# Machine-learning estimates

When 1L MoSe₂ covered by amorphous Ga₀.₇Mg₀.₃O₁.₁₆N₀.₁₃ is calculated with ML-r²SCAN with hybrid band edges (remark: a learned potential made the glass; this method failed a lab check), the CBO (insulator − the semiconductor) is 0.63 eV.
When GaN covered by amorphous P₀.₈Si₀.₂O₂.₄ is calculated with ML-r²SCAN with hybrid band edges (remark: a learned potential made the glass; this method failed a lab check), the CBO (insulator − the semiconductor) is 4.78 eV.
We ran ML-r²SCAN with hybrid band edges on 4H-SiC covered by amorphous Ta₀.₇Ti₀.₃O₂.₃₅ (remark: a learned potential made the glass; this method failed a lab check) and found that its CBO (insulator − the semiconductor) is 0.11 eV.
We ran ML-r²SCAN with hybrid band edges, after melting in r²SCAN on InGaAs₂ covered by amorphous Al₀.₆Hf₀.₄O₁.₇ (remark: this method failed a lab check) and found that its CBO (insulator − the semiconductor) is 3.12 eV.
When amorphous Sm0.8Hf0.2O1.6 on Si is calculated with ML-r²SCAN with hybrid band edges (remark: a learned potential made the glass; this method failed a lab check; 4f levels left out), the CBO (insulator − the semiconductor) is 1.62 eV.
We ran ML-r²SCAN with hybrid band edges on GaN covered by amorphous Sc₀.₈Hf₀.₂S₁.₆ (remark: a learned potential made the glass; this method failed a lab check) and found that its CBO (insulator − the semiconductor) is 0.97 eV.
When amorphous La0.9Lu0.1O1.09N0.27 on 4H-SiC is calculated with ML-r²SCAN with hybrid band edges (remark: a learned potential made the glass; this method failed a lab check), the CBO (insulator − the semiconductor) is -0.25 eV.
When Ga₂AsP covered by amorphous Al₀.₆Hf₀.₄O₁.₇ is calculated with ML-r²SCAN with hybrid band edges (remark: a learned potential made the glass; this method failed a lab check), the CBO (insulator − the semiconductor) is 1.94 eV.
When amorphous Zr0.9Al0.1O1.19N0.51 on monolayer MoS2 is calculated with ML-r²SCAN with hybrid band edges (remark: a learned potential made the glass; this method failed a lab check), the CBO (insulator − the semiconductor) is 1.52 eV.
We ran ML-r²SCAN with hybrid band edges on GaN covered by amorphous LaₓMg₁₋ₓO₂ (x = 0.6) (remark: a learned potential made the glass; this method failed a lab check) and found that its CBO (insulator − the semiconductor) is 1.86 eV.
We ran ML-r²SCAN with hybrid band edges on GaAs covered by amorphous Nd₀.₉Si₀.₁O₁.₅₅ (remark: a learned potential made the glass; this method failed a lab check; 4f levels left out) and found that its CBO (insulator − the semiconductor) is 2.00 eV.
When Si covered by amorphous Ti₀.₈Al₀.₂O₁.₉ is calculated with ML-r²SCAN with hybrid band edges (remark: a learned potential made the glass; this method failed a lab check), the CBO (insulator − the semiconductor) is 0.17 eV.